# Surrogate-model predictions for materials that may not exist

Calculations on Pb(001)/TaC(110) (rock salt structure) with ML-r2SCAN+rVV10 yield a metal–substrate distance of 2.3 Å.
With ML-DFT (r2SCAN), we obtain for orthorhombic SrLaIn4 in Imm2 an ε″ (interband, 2 eV) of 23.
Calculations on PmMg3Ti3Zn3Ir2 in P4mm with ML-DFT (r2SCAN) yield an elastic tensor component C13 of 70 GPa.
Calculations on rhombohedral LuCd2AsO6 in R3 with ML-DFT (r2SCAN) yield a hole effective mass in the ab plane of 3 mₑ.
Calculations on monoclinic Be7Zn8Cr14Sn2O40 in Pm with ML-DFT (r2SCAN) yield a largest local moment of 2.4 Bohr magnetons.
Calculations on Ti4MgGa5 in P4/m with ML-DFT (r2SCAN) yield an ε″ (interband, 1.25 eV) of 28.
With ML-r2SCAN shifted to the HSE06 gap, we obtain for Ba7ZnIr8F48 in P1 a direct absorption onset at α = 1 μm⁻¹ of 1.7 eV.
With ML-r2SCAN+U+rVV10 shifted to the HSE06 gap, we obtain for triclinic La3HgI3Br4 in P1 a theoretical maximum power conversion efficiency of a 0.5 μm thick solar cell from direct absorption of 21 %.
With ML-DFT (r2SCAN), we obtain for trigonal UBe2As2 in P-3m1 an ε″(633 nm) of 8.
Calculations on La6In6Sn3N4 in I4/mmm with ML-DFT (r2SCAN) yield a ρλ along the most favorable axis of 26 ×10⁻¹⁶ Ω m².
With ML-r2SCAN + spin-orbit coupling, we obtain for tetragonal BaNd2PtO5 in P4/mbm a coefficient α of the linear-in-k spin splitting in the conduction band of 0.000 eV Å.
Calculations on monoclinic Ac(GeN2)Cl in P2_1/m with ML-r2SCAN + spin-orbit coupling yield a linear-in-k valence-band spin-splitting parameter of 0.000 eV Å.
With ML-DFT (r2SCAN), we obtain for SrMgAg2 in Pmmn a plasmonic figure of merit −ε′/ε″ at 633 nm of 1.7.
Calculations on monoclinic Zn3IrGe4 in Pm with ML-DFT (r2SCAN) yield a minimum Drude plasma frequency over polarization directions of 2.8 eV.
Calculations on orthorhombic Na2NbVSe3O3 in P2_12_12_1 with ML-DFT (r2SCAN) yield an effective hole mass along the crystallographic c axis of 4 mₑ.
With ML-DFT (r2SCAN), we obtain for monoclinic La4NiOS6 in Cm (at a temperature of 300 K) a median mean free path of heat-carrying phonons of 16 nm.
With ML-r2SCAN + spin-orbit coupling, we obtain for triclinic C21H15NSe2 in P-1 a linear-in-k valence-band spin-splitting parameter of 0.000 eV Å.
Calculations on rhombohedral Mn2Si4NiGe in R-3m with ML-DFT (r2SCAN) yield an elastic tensor component C44 of 59 GPa.
Calculations on Sr3P4O13 in P-1 with ML-DFT (r2SCAN) yield a phonon zero-point energy EZP of 89 meV per atom.
Calculations on rhombohedral KRaPrAs3O9 in R-3 with ML-DFT (r2SCAN) yield an electron DOS mass mde of 2.7 mₑ.
With ML-DFT (r2SCAN), we obtain for orthorhombic Mn5Fe5Al6 in Amm2 a minimum unscreened plasma frequency of 2.5 eV.
Calculations on monoclinic Rb2TaH7 in C2/c with ML-DFT (r2SCAN) yield a r2SCAN band gap before spin-orbit correction of 3.0 eV.
Calculations on orthorhombic Nb5Ru6Al in Immm with ML-DFT (r2SCAN) yield a vF,rms of 3.0 ×10⁵ m/s.
With ML-DFT (r2SCAN), we obtain for tetragonal La4Fe4Ni2Ge7B in I-4m2 a largest local moment of 2.5 Bohr magnetons.
With ML-DFT (r2SCAN), we obtain for monoclinic Y8Cu3As5Pt2Se10 in C2/c an elastic tensor component C44 of 38 GPa.
Calculations on tetragonal Zr2NiCa2 in P4/mbm with ML-DFT (r2SCAN) yield a R at λ = 633 nm of 54 %.
With ML-r2SCAN+rVV10, we obtain for hexagonal Ru(10-10) on cubic MgAg(100) a minimum interfacial distance of 2.6 Å.
With ML-hybrid DFT (HSE06), we obtain for tetragonal SrNi2O3 in P4/mmm a largest local moment of 1.6 Bohr magnetons.
Calculations on tetragonal ordered Mg0.5Zn0.5Ni in P4/mmm with ML-DFT (r2SCAN) yield an average sound velocity of 3.4 km s⁻¹.
Calculations on trigonal SrZr35Zn7Ir2 in P3 with ML-DFT (r2SCAN) yield an ε″ (interband, 1.5 eV) of 33.
Calculations on CaPbO2 in Pca21 with ML-r2SCAN+rVV10 and r2SCAN yield a polaron mass for electrons of 0.8 mₑ.
With ML-DFT (r2SCAN), we obtain for orthorhombic Ag2V in Cmcm a N(EF) with SOC of 0.40 per eV per atom.